Surrogate-model predictions

We ran estimated HSE06 on the Zr-on-Si substitution as a nearest neighbour of the In-on-Si substitution in beta-Si3N4 [P63/m] (remark: shallow levels aren't counted) and found that its transition level above valence band (0/-1) is 0.6 eV.

When interstitial Cu directly beside As substituting for Ga in monoclinic Ga2O3 is calculated with surrogate HSE06 (remark: shallow levels aren't counted), the +3/+1 level relative to the VBM is 2.4 eV.